Surrogate-model predictions

## cubic RhSi(111)/cubic SrPd<sub>2</sub>(111) interface
surrogate r2SCAN+rVV10 results
work of separation (WoS): 2.78 J m-2

## tetragonal TaAs(103)/body-centered cubic Nb(100) interface
surrogate r2SCAN+rVV10 results
work of separation (WoS): 3.52 J m-2

## rhombohedral BiAlO<sub>3</sub>(11-20)/rhombohedral LaAlO<sub>3</sub>(11-20) interface
surrogate r2SCAN+rVV10 results
work of separation (WoS): 3.66 J m-2

## Cu<sub>3</sub>Au(111)/MgGa<sub>2</sub>O<sub>4</sub>(001)
surrogate r2SCAN+rVV10 results
remark: this method failed a lab check: a work of adhesion's change between two substrates
interfacial cleavage energy: 0.82 J m-2

## cubic ZnS(110)/monoclinic ZrS<sub>3</sub>(001) interface
surrogate r2SCAN+rVV10 results
work of separation (WoS): 0.29 J m-2

## cubic AuZn(100)/cubic antiperovskite Ca<sub>3</sub>PN(100) interface
surrogate r2SCAN+rVV10 results
remark: this method failed a lab check: work of separation
work of separation (WoS): 1.65 J m-2

## AlB2-type ThNi<sub>2</sub>(10-10)/rhombohedral HgIn(01-12) interface
surrogate r2SCAN+rVV10 results
work of separation (WoS): 2.65 J m-2

## tetragonal Ni<sub>2</sub>B(110)/tetragonal NbTe<sub>4</sub>(100) interface
surrogate r2SCAN+rVV10 results
work of separation (WoS): 1.86 J m-2

## rhombohedral Pt<sub>2</sub>Te<sub>3</sub>(0001)/hexagonal YSi<sub>2</sub>(11-20) interface
surrogate r2SCAN+rVV10 results
work of separation (WoS): 0.74 J m-2

## Fd-3m C(111) on F-43m CuI(111)B
surrogate r2SCAN+rVV10 results
work of separation (WoS): 0.89 J m-2

## matlockite-type BaHCl(001)/cubic ZrO<sub>2</sub>(111) interface
surrogate r2SCAN+rVV10 results
work of separation (WoS): 0.39 J m-2

## orthorhombic Ir<sub>3</sub>Si<sub>4</sub>(100)/tetragonal YSi<sub>2</sub>(001) interface
surrogate r2SCAN+rVV10 results
work of separation (WoS): 2.57 J m-2

## cubic LaN(100)/cubic CuI(100) interface
surrogate r2SCAN+rVV10 results
work of separation (WoS): 1 J m-2

## D0a Cu<sub>3</sub>Al(021)/face-centered cubic Ag(100) interface
surrogate r2SCAN+rVV10 results
work of separation (WoS): 2.27 J m-2

## rock-salt ThGe(100)/cubic BaO(100) interface
surrogate r2SCAN+rVV10 results
remark: this method failed a lab check: work of separation
work of separation (WoS): 1.06 J m-2

## Pm-3m VTc(100) on Fdd2 Ba3P4(010)
surrogate r2SCAN+rVV10 results
remark: this method failed a lab check: work of separation
work of separation (WoS): 2.32 J m-2